Estimated by a model fitted to DFT

* MgSb₂O₆(001) [P4₂/mnm] with a Hf₂Si(001) [I4/mcm] overlayer: ML-predicted r2SCAN+rVV10 (remark: this method failed a lab check: work of separation) separation work 6.11 J/m^2
* Fd-3m Pd13Te3(100) on P3121 Te(10-10): ML-predicted r2SCAN+rVV10 (remark: this method failed a lab check: work of separation) separation work 1.73 J/m^2
* Cu₃TaSe₄(100) [P4̄3m] with a Bi₂GeO₅(100) [Cmc2₁] overlayer: ML-predicted r2SCAN+rVV10 separation work 0.55 J/m^2
* P63/mmc Ta4AlC3(0001) on Pnma Sr2Si(010): ML-predicted r2SCAN+rVV10 (remark: this method failed a lab check: work of separation) separation work 2.3 J/m^2
* AlP(111)A [F4̄3m] with a Ru(0001) [P6₃/mmc] overlayer: ML-predicted r2SCAN+rVV10 (remark: this method failed a lab check: work of separation) separation work 2.82 J/m^2
* BeSe(110) [F4̄3m] with a ZrGe₂(001) [Cmcm] overlayer: ML-predicted r2SCAN+rVV10 (remark: this method failed a lab check: work of separation) separation work 0.54 J/m^2
* Pm-3m PrHg(100) on I4/mmm TiGa3(101): ML-predicted r2SCAN+rVV10 separation work 2.75 J/m^2
* I4/mmm SrGa4(101) on Pm-3m ZrRu(100): ML-predicted r2SCAN+rVV10 separation work 3.67 J/m^2
* TiSi₂(001) [Cmcm] with a PaN(100) [Fm3̄m] overlayer: ML-predicted r2SCAN+rVV10 separation work 2.25 J/m^2
* HfMo₂(110) [Fd3̄m] with a PdSb₂(110) [Pa3̄] overlayer: ML-predicted r2SCAN+rVV10 separation work 3.55 J/m^2
* W₅Si₃(100) [I4/mcm] with a ThGe(100) [Fm3̄m] overlayer: ML-predicted r2SCAN+rVV10 separation work 2.21 J/m^2
* BaMg₂As₂(0001) [P3̄m1] with a GaAs(111)B [F4̄3m] overlayer: ML-predicted r2SCAN+rVV10 separation work 1.28 J/m^2